ML estimates for materials that may not exist.

monoclinic Zr₂TiIrRhO₂ in P2₁/m, #11 was studied in ML-DFT (r2SCAN), where its negative of the ratio of the real to the imaginary part of the permittivity at 633 nm equals 0.01. orthorhombic Ca-Pd-Ag compound Ca₃Pd₂Ag in Cmmm, #65 was studied in ML-DFT (r2SCAN), where its D(EF) equals 0.343 per eV per atom. triclinic C₁₆H₁₃ClN₂O₂ in P-1, #2 was studied in ML-r²SCAN+rVV10, where its ρ equals 1.49 g/cm^3. LaWN3 in R3c (at 300 K) was studied in ML-DFT (r2SCAN), where its thermal-conductivity-weighted median phonon lifetime equals 6.7 ps.